Surrogate-model predictions

When the Cd_Ce-Cr_i pair in ceria (CeO2) in Fm-3m is calculated with estimated HSE06, the stabilization energy of the pair in Cd_Ce(-2) + Cr_i(+4) → Cd_Ce–Cr_i(+2) is 2.25 eV.
When S at a site normally held by C immediately neighbouring a single Sb atom replacing C in zinc-blende SiC is calculated with ML-estimated HSE06, the complex binding energy with E_F at the conduction band's bottom is -0.6 eV.
When the H_i defect paired with the Ni interstitial at nearest-neighbour distance in ferroelectric orthorhombic HfO2 is calculated with ML-HSE06 (remark: shallow levels aren't counted), the transition level above valence band (+3/+2) is 2.26 eV.
We ran ML-HSE06 on P on N's site next to a vacancy of N in β-Si3N4 and found that its binding energy in the neutral charge state is 0.96 eV.
When the first-neighbour pair formed by substitutional Be on the Mg site and As occupying one Mg site in periclase (MgO) is calculated with ML-HSE06 (remark: shallow levels aren't counted), the +2/+1 thermodynamic level (from VBM) is 2.43 eV.
We ran surrogate HSE06 on substitutional Nb on the Si site and B occupying one Si site on neighbouring sites in α-quartz SiO2 and found that its neutral complex dissociation energy is 4.19 eV.
When Be on the Zr sublattice adjacent to Ca occupying one Hf site in HfZrO4 in Pc (an ordered alloy) is calculated with surrogate HSE06, the pair binding energy at total charge -1 is 1.61 eV.
We ran surrogate HSE06 on C on the Ga sublattice in the first coordination shell of a single Ti atom replacing Ga in wurtzite GaN and found that its binding energy with the Fermi level at the conduction band's bottom is 0.64 eV.
We ran ML-estimated DFT-HSE06 on a substitutional Sc dopant complexed with an interstitial vanadium atom in c-elemental silicon and found that its pairing energy (energy cost of separating the pair) for neutral defects is 1.76 eV.
When Na substituting for Be next to a Cu interstitial in wurtzite BeO in P63mc is calculated with ML-predicted HSE06 (remark: shallow levels aren't counted), the transition level for +2/+1 relative to the VBM is 0.75 eV.
When Ga on S's site next to Ta on Mo's site in bulk 2H-MoS2 is calculated with surrogate HSE06 (remark: shallow levels aren't counted), the transition level above valence band (+1/0) is 0.13 eV.
We ran ML-estimated HSE06 on a nitrogen atom at an interstitial site beside an arsenic atom occupying a germanium site in germanium (remark: shallow levels aren't counted) and found that its charge transition level (+1/0) below the conduction band minimum is 0.68 eV.
We ran ML-estimated r2SCAN on Se migration by the interstitial mechanism in CdTe in F-43m (zinc-blende, charge -2) and found that its migration barrier is 0.97 eV.
When the Be_Al-Cu_i pair in α-Al2O3 is calculated with ML-HSE06 (remark: shallow levels aren't counted), the thermodynamic +1/0 level above the valence band is 3.41 eV.
We ran ML-estimated HSE06 on C_O + V_O complex carrying total charge 0 in garnet Y3Al5O12 and found that its migration barrier is 1.84 eV.
When the Si_O-N_i pair in monoclinic ZrO2 in P21/c is calculated with estimated HSE06 (remark: shallow levels aren't counted), the E(+5/+3) − E_VBM is 2.19 eV.
We ran ML-HSE06 on S on the O sublattice in the first coordination shell of the Ge_In substitutional defect in bixbyite In2O3 in Ia-3 and found that its binding energy, neutral complex from neutral partners is 0.36 eV.
When an extra Na atom between lattice sites paired with an interstitial Cu atom at nearest-neighbour distance in hexagonal La2O3 is calculated with ML-predicted HSE06, the association energy for Cu_i(-1) + Na_i(0) → Cu_i–Na_i(-1) is 0.31 eV.
When substitutional carbon on the germanium sublattice paired with substitutional carbon on the silicon sublattice in zinc-blende SiGe (an ordered alloy) is calculated with surrogate HSE06, the binding energy in the neutral charge state is -0.69 eV.
When substitutional Mo on the Zn site immediately neighbouring Sr occupying one Zn site in B4 ZnO is calculated with ML-predicted HSE06 (remark: shallow levels aren't counted), the energy of the +2/+1 transition above the valence band top is 1.87 eV.
When one Be atom in an interstitial position in the first coordination shell of the Al_Ga substitutional defect in beta-Ga2O3 in C2/m is calculated with ML-predicted HSE06, the binding energy when E_F lies at mid-gap is 0.02 eV.
When one N atom in an interstitial position directly beside the C interstitial in wurtzite AlN in P63mc is calculated with ML-estimated HSE06 (remark: shallow levels aren't counted), the (-1/-3) level measured from the valence band maximum is 4.67 eV.
We ran surrogate HSE06 on Fe at an interstitial site immediately neighbouring Al on the Y sublattice in cubic Y2O3 and found that its binding energy (positive if they attract) (between neutral defects) is 0.62 eV.
We ran estimated HSE06 on a complex of beryllium substituting for indium and interstitial chromium in ZB InP (remark: shallow levels aren't counted) and found that its energy of the +1/0 transition above the valence band top is 0.8 eV.
When a defect pair of interstitial vanadium and Sb at the Sn position in tetragonal rutile O2Sn is calculated with ML-estimated DFT-HSE06 (remark: shallow levels aren't counted), the (+3/+4) thermodynamic transition level above the valence band edge is 1.7 eV.
When vanadium interstitial migration in zinc blende gallium arsenide in F-43m (q=0) is calculated with ML-estimated r²SCAN, the migration barrier is 1.13 eV.
We ran ML-predicted HSE06 on a La atom occupying a W site next to Zr in place of one W atom in 2H-WSe2 and found that its energy lowering upon pairing, La_W(0) + Zr_W(-1) → La_W–Zr_W(-1) is 0.82 eV.
We ran estimated r2SCAN on the 0 state of the interstitial Ag atom in LiTaO3 (rhombohedral) and found that its migration barrier is 1.28 eV.